Within ML-DD-RSH-CAM, Si on the Ge site in Ca₂GeO₄ (space group Pnma, no. 62) (remark: further charges may be stable) is found to have a transition level above valence band (0/-1) of 7.26 eV.

Within ML-HSE06, Li2SrCl4 (space group Pnma) is found to have a predicted band gap of 6.95 eV.

Within ML-r2SCAN, the (111) surface of BaBiO3 (space group Fm-3m) is found to have a surface energy of 0.57 J/m².

Within ML-r2SCAN with HSE06 band edges, Co on the Cu site in CuVO₃ (space group R-3, no. 148) (remark: further charges may be stable) is found to have a transition level above valence band (+1/0) of 1.09 eV.

An isolated Sc solute atom in ω-Ti was studied in ML-r2SCAN, where its heat of solution from its element equals 0.42 eV.

Within ML-r2SCAN, MnAu₃(IO₃)₆ (space group P-1, no. 2) is found to have a static dielectric constant of 10.5.

Within ML-r2SCAN+rVV10, Ba₄AcAsTe₄ (space group I4/m, no. 87) is found to have a shear modulus of 21.2 GPa.

Within ML-HSE06, Cr on the Cu site in BaYCuSe₃ (space group Cmcm, no. 63) (remark: further charges may be stable) is found to have a transition level above valence band (+1/0) of 0.82 eV.

Within ML-r2SCAN, ZnBeGe₂N₄ (space group Pc, no. 7) (temperature: 300) is found to have a mean lattice thermal conductivity with one isotope of each element at 300 K by the Boltzmann equation in r2SCAN of 53 W/(m K).

Tl in Au at 700 K was studied in ML-r2SCAN, where its free energy of segregation to grain boundaries equals -0.37 eV.

V₆Co₆Si₃Ge (space group P4₂/n, no. 86) was studied in ML-PBEsol, where its bulk modulus equals 233 GPa.

Within ML-HSE06, the (010) surface of Ce₃Zr₅O₁₆ (space group C222, no. 21) (from the bulk band edges) is found to have an ionization potential of 7.95 eV.

a-Zr₁₈Se₅₆S₂₆ (at.%) was studied in ML-r2SCAN (remark: a learned potential made the glass), where its static dielectric constant equals 12.4.

the In₀.₂₅Al₀.₁₂₅Ga₀.₆₂₅As/AlAs heterojunction on GaAs(001) was studied in ML-HSE06 + SOC (remark: this method failed a lab check), where its hole barrier from the first layer into the second equals 0.61 eV.

Within ML-r2SCAN, YRu/a-SiO₂ (remark: a learned potential made the glass) is found to have a unrelaxed work of separation of 2.14 J/m².

MgAl₄SiP₆ (space group C222, no. 21) (temperature: 300) was studied in ML-r2SCAN, where its mean lattice thermal conductivity with one isotope of each element at 300 K by the Boltzmann equation in r2SCAN equals 48 W/(m K).